1. TbMgNi4 [F-43m]: ML-r2SCAN meta-GGA plasma frequency 3.54 eV
2. HfIn<sub>8</sub>SnNa<sub>10</sub>S<sub>20</sub> [P2/m, #10]: ML-HSE06 hybrid DFT estimated band gap 1.33 eV